1. Y3Te2Se2 in C2/m: ML-r²SCAN+rVV10 plasma frequency 3.04 eV
2. CuGeS3 in Cmmm: ML-r²SCAN+rVV10 bulk modulus B0 33.6 GPa
3. Au3Y in Pm-3m, Au migration by the vacancy mechanism, path: the easiest: ML-r²SCAN on a learned potential's paths Em 0.33 eV
4. interface of AlGaAs (37.5% Al) with GaAs0.3125P0.5Sb0.1875 on a (110) Ge substrate: ML-HSE06 + spin-orbit coupling (remark: this method failed a lab check) conduction-band offset (GaAs0.3125P0.5Sb0.1875 minus Al0.375Ga0.625As) -0.04 eV
5. TlPS4(100) surface in I-4: ML-r²SCAN+rVV10 IP 6.26 eV
6. (Ba,Th)Ox-inserted amorphous SiO2/HfO2 (inserted cations: 50% Ba, 50% Th): ML-r2SCAN (remark: a learned potential made the glass; this method failed a lab check; the HfO2 is largely crystalline) Vt shift -0.938 V
7. Ca2PuO4 in Pnma, Ca migration by the vacancy mechanism, charge: 2, path: the easiest: ML-r²SCAN on a learned potential's paths Em 0.89 eV
8. GaAs0.9375P0.0625/AlAs0.1875P0.8125 on GaAs(001): ML-HSE06 + spin-orbit coupling (remark: this method failed a lab check) valence-band offset (GaAs0.9375P0.0625 minus AlAs0.1875P0.8125) 0.82 eV
9. AlZr3CN in P-3m1: ML-r2SCAN plasma frequency 2.85 eV
10. amorphous Si59Zr30W11 oxide: ML-r²SCAN+rVV10 (remark: a learned potential made the glass) Young's modulus 65 GPa
11. Pt2HfScSr in I-4m2: ML-LDA formation energy -0.92 eV/atom
12. SnPd2Ca8(001) surface in C2/m: ML-r2SCAN E_surf 0.56 J m-2
13. Sn16NiSr32 in I4mm: ML-r2SCAN estimated band gap 0.05 eV
14. Fm-3m NbN(100) on I41/amd TiO2(112): ML-r²SCAN+rVV10 with HSE06 band edges (remark: this method failed a lab check) Schottky barrier Φn 0.17 eV
15. calcium diantimonide (CaSb2) in Pnma, neutral V_Sb defect, Sb-rich: ML-r²SCAN+rVV10 defect formation enthalpy ΔHf 0.55 eV
16. Zn2PN3(10-2) surface in Cc: ML-r2SCAN IP 5.51 eV